Surrogate-model predictions

We ran estimated HSE06 on the Nb-on-Al substitution paired with one S atom in place of a host O atom at nearest-neighbour distance in α-Al2O3 (R-3c) and found that its binding energy of the neutral pair is 0.52 eV.
We ran ML-predicted HSE06 on the nearest-neighbour pair of B on the Ga sublattice and an extra H atom between lattice sites in crystalline InGaZnO4, with Ga and Zn ordered in rows and found that its binding energy of the pair in charge state +1 is 0.58 eV.
We ran estimated HSE06 on Ge occupying one Si site and Ta on the C sublattice side by side in zinc-blende SiC and found that its pair binding energy at total charge +1 is 0.06 eV.
We ran ML-estimated HSE06 on a single As atom replacing Si and Ag on the Si sublattice side by side in silicon and found that its binding energy when E_F lies at the valence band's top is 0.43 eV.
When As substituting for Zn adjacent to C at an interstitial site in wurtzite ZnO (P63mc) is calculated with estimated HSE06, the binding energy (positive if they attract) (Fermi level at mid-gap) is 0.43 eV.
We ran ML-predicted HSE06 on Ta at a Hf site beside Li substituting for Hf in polar orthorhombic HfO2 and found that its pair binding energy for a Fermi level at the host's own trapped hole's level is 0.24 eV.
We ran ML-HSE06 on the S-on-O substitution adjacent to the Al-on-La substitution in hexagonal La2O3 and found that its binding energy for Al_La(0) + S_O(+8) → Al_La–S_O(+8) is 1.87 eV.
We ran ML-HSE06 on Zn on Al's site next to interstitial K in wurtzite AlN and found that its neutral binding energy is 5.56 eV.
When a nearest-neighbor pair of P at a Ge site and Au on the Ge site in germanium is calculated with ML-estimated HSE06, the fixed-charge binding energy (q = -1) is 0.91 eV.
We ran estimated HSE06 on substitutional Sn on the Ga site in the first coordination shell of a single Li atom replacing Ga in wurtzite GaN (P63mc) and found that its neutral-state association energy is 3.23 eV.
We ran estimated HSE06 on a single K interstitial immediately neighbouring P on the O sublattice in α-quartz SiO2 and found that its binding energy of the pair in charge state -2 is 0.2 eV.
We ran ML-HSE06 on Ga on O's site next to I on O's site in sinoite (Si2N2O) and found that its Fermi-level-dependent binding energy at mid-gap is 1.23 eV.
When interstitial Na next to an O interstitial in β-Si3N4 is calculated with estimated HSE06, the stabilization energy of the pair in Na_i(+1) + O_i(-2) → Na_i–O_i(-1) is 2.04 eV.
We ran ML-estimated HSE06 on Ca occupying one Sn site and the Fe_i defect side by side in rutile SnO2 and found that its binding energy with the Fermi level at the valence band's top is 1.2 eV.
When a Ca atom occupying a Hf site paired with a Fe atom occupying a Hf site in Hf0.5Zr0.5O2 in hafnia's polar orthorhombic form, with Hf and Zr in alternate (001) planes is calculated with surrogate HSE06, the energy released by the reaction Ca_Hf(-2) + Fe_Hf(-3) → Ca_Hf–Fe_Hf(-5) is -0.76 eV.
When K at a site normally held by Ga in the first coordination shell of the Mo-on-Ga substitution in beta-Ga2O3 is calculated with ML-estimated HSE06, the binding energy (positive if they attract) (K_Ga(-2) + Mo_Ga(0) → K_Ga–Mo_Ga(-2)) is 0.11 eV.